# Values estimated by a neural network for known or invented materials

ML-r2SCAN+rVV10 gives the (010) face of Lu2SeS2 (Immm) an ionization energy of 5.82 eV.
ML-DFT (r2SCAN) gives PtIrMn2 (Cmmm) a shear elastic modulus of 111 GPa.
an ML model of the study of adsorption in HSE06 (starting from r2SCAN's structures) gives the (-112) face of AuMgBa4 (P-1) a H adsorption energy (HSE06) of -0.68 eV.
ML-DFT (r2SCAN) gives Ba2GeS4 (Pna2_1) (at 300 K) a phonon thermal conductivity of the isotopically pure crystal of 0.55 W/(m K).